Estimated by a model fitted to DFT

Within estimated r²SCAN+rVV10, hexagonal Ti(10-10) on top of orthorhombic NbB(010) is found to have a work of interfacial separation of 4.8 J m⁻².
cubic ScSe(100) on top of orthorhombic HfSi2(010) was studied in estimated r²SCAN+rVV10, where its work of interfacial separation equals 1.9 J m⁻².
hexagonal TaB2(0001) on top of PuBr3-type DyCl3(001) was studied in estimated r²SCAN+rVV10 (remark: this method failed a lab check: work of separation), where its work of interfacial separation equals 1.1 J m⁻².
Within estimated r²SCAN+rVV10, P-31m Ta2N(10-10) on P-1 HfZrO4(001) [baddeleyite (001)] (remark: this method failed a lab check: work of separation) is found to have a work of interfacial separation of 3.1 J m⁻².
Within estimated r²SCAN+rVV10, antiperovskite Na3OCl(110) on top of perovskite YScO3(100) is found to have a work of interfacial separation of 0.8 J m⁻².
Within estimated r²SCAN+rVV10, Pnma Cs2S(100) on I-4 Cu2ZnSnS4(001) is found to have a work of interfacial separation of 0.8 J m⁻².
Within estimated r²SCAN+rVV10, cubic Co2MnGa(111) on top of fcc Au(100) is found to have a work of interfacial separation of 3.3 J m⁻².
B2 YAg(111) on top of fcc Pt(111) was studied in estimated r²SCAN+rVV10, where its work of interfacial separation equals 3.9 J m⁻².
orthorhombic Pt2Ge3(100) on top of α-ThSiO4(110) was studied in estimated r²SCAN+rVV10 (remark: this method failed a lab check: work of separation), where its work of interfacial separation equals 1 J m⁻².
I4/mmm Ba2SnO4(001) on P-4m2 AlInP2(001) [zincblende (100)] was studied in estimated r²SCAN+rVV10, where its work of interfacial separation equals 1 J m⁻².
Fm-3m Al(111) on F-43m CuI(100) was studied in estimated r²SCAN+rVV10 (remark: this method failed a lab check: work of separation), where its work of interfacial separation equals 0.7 J m⁻².
Within estimated r²SCAN+rVV10, P63/mmc Co(0001) on I4/mmm VNi3(101) is found to have a work of interfacial separation of 5.1 J m⁻².
Within estimated r²SCAN+rVV10, Sn(100) on ZrO2(111) (baddeleyite structure) (remark: this method failed a lab check: a work of adhesion's change between two substrates) is found to have a work of separation (WoS) of 0.5 J m⁻².
Within estimated r²SCAN+rVV10, cubic CoGa(110) on top of tetragonal Y2BiO2(103) is found to have a work of interfacial separation of 1.5 J m⁻².
hexagonal Ti2AlC(0001) on top of orthorhombic NbB(001) was studied in estimated r²SCAN+rVV10, where its work of interfacial separation equals 4.1 J m⁻².
Within estimated r²SCAN+rVV10, tetragonal InGaP2(100) [zincblende (110)] on top of loellingite FeAs2(101) is found to have a work of interfacial separation of 1.4 J m⁻².